| compound | space group | method | remark | result |
|---|---|---|---|---|
| interface of InGaSb (31.25% In) with In0.375Al0.625As0.75Sb0.25 (substrate: InAs(001)) | - | ML-HSE06+SOC | this method failed a lab check | conduction band offset Ec(In0.375Al0.625As0.75Sb0.25) − Ec(In0.3125Ga0.6875Sb) 0.0 eV |
| Rb3ZnCl5 | I4/mcm, #140 | ML-r2SCAN meta-GGA | - | K0 16 GPa |
| SrCaMgWO6 | Pc, #7 | ML-r2SCAN+U | without LO-TO splitting | top zone-centre optical mode 844 cm⁻¹ |
| Y0.54Mg0.21Hf0.14La0.11O0.83N0.43 glass | - | ML-r2SCAN meta-GGA | a learned potential made the glass | dielectric constant κ (static) 21 |